Output of a DFT surrogate for materials that may not exist

At the ML-r2SCAN level, La3LiSiS7 in P63 shows a largest energy harvesting figure of merit e_31,f²/ε of 2.64 GPa.